Neural-network predictions (not first-principles results)

[ML-DFT-r2SCAN] Sr₄ZnGa intermetallic (P4/mmm): interband contribution to ε2 at 0.5 eV = 56
[ML-r²SCAN+rVV10] lanthanum tin sulfide LaSnS (P4/nmm): interband contribution to ε2 at 0.5 eV = 6.0
[ML-DFT-r2SCAN] TiTaMnPt (P4mm): interband contribution to ε2 at 0.5 eV = 66
[ML-DFT-r2SCAN] FeNi4Ag (R3m): interband contribution to ε2 at 0.5 eV = 64
[ML-DFT-r2SCAN] Ag₂In₄Ni intermetallic (C2/m): interband contribution to ε2 at 0.5 eV = 86
[ML-DFT-r2SCAN] copper indium telluride Cu₃InTe₄ (I4̄2m): interband contribution to ε2 at 0.5 eV = 35.3
[ML-DFT-r2SCAN] La₈Mn₂In intermetallic (C2/m): interband contribution to ε2 at 0.5 eV = 91
[ML-DFT-r2SCAN] ordered LaNi₂Sn₀.₅Si₀.₅ (P3̄m1): interband contribution to ε2 at 0.5 eV = 40.9
[ML-DFT-r2SCAN] Nb4PtGe (P4/mcc): interband contribution to ε2 at 0.5 eV = 86
[ML-DFT-r2SCAN] Ba₁₀Zn₄InSi₄Au (P4mm): interband contribution to ε2 at 0.5 eV = 22.6
[ML-DFT-r2SCAN] yttrium nickel germanide Y₂NiGe₃ (P6/mmm): interband contribution to ε2 at 0.5 eV = 21.6
[ML-DFT-r2SCAN] SrY₂MgSn₃ intermetallic (P4̄2₁m): interband contribution to ε2 at 0.5 eV = 24.3
[ML-DFT-r2SCAN] La₂Pt₃ZnGa₄ intermetallic (P4̄m2): interband contribution to ε2 at 0.5 eV = 81
[ML-DFT-r2SCAN] VWRh2 (P4/mmm): interband contribution to ε2 at 0.5 eV = 28.3
[ML-DFT-r2SCAN] Hf₃Ru₂Cu intermetallic (P4/mmm): interband contribution to ε2 at 0.5 eV = 35.6
[ML-DFT-r2SCAN] Hf3ScTaAlCo3 (Pmmm): interband contribution to ε2 at 0.5 eV = 51
[ML-DFT-r2SCAN] In₂Rh₂Zn₃ intermetallic (C2/m): interband contribution to ε2 at 0.5 eV = 48
[ML-DFT-r2SCAN] AgAl₃ intermetallic (Pmmn): interband contribution to ε2 at 0.5 eV = 124
[ML-DFT-r2SCAN] Zn₉Ni₂Pt₅Au₁₂ intermetallic (P6₃/mmc): interband contribution to ε2 at 0.5 eV = 110
[ML-DFT-r2SCAN] LaZrNi3 (Cmcm): interband contribution to ε2 at 0.5 eV = 74
[ML-DFT-r2SCAN] Sc₂MgIr intermetallic (P4/mmm): interband contribution to ε2 at 0.5 eV = 53
[ML-DFT-r2SCAN] SrRh₄Cu intermetallic (Pmma): interband contribution to ε2 at 0.5 eV = 106
[ML-DFT-r2SCAN] Sc3GaSi4Rh (Imm2): interband contribution to ε2 at 0.5 eV = 59
[ML-DFT-r2SCAN] Nb₁₃CoNiPd₃ intermetallic (P4mm): interband contribution to ε2 at 0.5 eV = 130
[ML-DFT-r2SCAN] ErZrTiMo4 (Imma): interband contribution to ε2 at 0.5 eV = 92
[ML-DFT-r2SCAN] aluminum cobalt gold boride AlCo₃AuB (P6/mmm): interband contribution to ε2 at 0.5 eV = 64
[ML-DFT-r2SCAN] Zr₃PdPt₂Zn₂In (Amm2): interband contribution to ε2 at 0.5 eV = 52
[ML-DFT-r2SCAN] ClAg₃Si₂ (C2/m): interband contribution to ε2 at 0.5 eV = 24.6
[ML-DFT-r2SCAN] SmRuSn intermetallic (P4/nmm): interband contribution to ε2 at 0.5 eV = 24.7
[ML-DFT-r2SCAN] Nb3Ni (Fm-3m): interband contribution to ε2 at 0.5 eV = 119
[ML-DFT-r2SCAN] sodium copper phosphide NaCuP (I4/mmm): interband contribution to ε2 at 0.5 eV = 7.7
[ML-DFT-r2SCAN] Ba₃Cu₄Al₂ intermetallic (C2/m): interband contribution to ε2 at 0.5 eV = 63